Rough figures, taken from calculations and perturbed at random.

System: C in place of Ge or Si at the interface of Si0.5Ge0.5 on Si(111) (1.95×10¹⁴ per cm²) (remark: the alloy is an ordered stand-in); functional: approximate r2SCAN; substitutional impurity energy in the first atomic plane of silicon, referenced to the principal interfacial site: 0.1 eV.
The approximate r2SCAN with HSE06 band edges value of the EF − Ev at the interface for Er on AlGaN2(0001) (remark: this method failed its lab check; 4f levels left out) is about 0.5 eV.
With exchange and correlation described by approximate HSE06, the binding energy for neutral pair from neutral constituents (energy cost of separating the pair) for the H–Zn complex (H_i–Zn_Al) in α-Al2O3 is about 5.82 eV.
The short answer is that the approximate r2SCAN+rVV10 with HSE06 band edges Ec − EF at the interface for the Be(0001)/LaAlO3(10−14) interface is about 1.7 eV.
At the approximate r2SCAN level, the impurity energy at the interface relative to the Si interior for substitutional Be on Ge or Si sites at the Si0.75Ge0.25/Si(001) interface (0.84×10¹⁴ cm⁻²) (remark: the alloy is an ordered stand-in) is about -0.3 eV.
